Ni, titanium dissolved at low concentration | ML-DFT (r2SCAN) | impurity solution energy relative to its pure element -1.5 eV
TiNbSb$_{3}$O$_{12}$ [R3c, No. 161] | ML-DFT (r2SCAN) | bulk modulus B 142 GPa
Cu$_{2}$Pd$_{6}$V [P$\bar{6}$2m, No. 189] | ML-DFT (r2SCAN) | free-carrier plasma frequency 3.3 eV
amorphous Li31Al34Se35 | ML-r2SCAN+rVV10 (remark: a learned potential made the glass) | mass per unit volume 3.3 g cm⁻³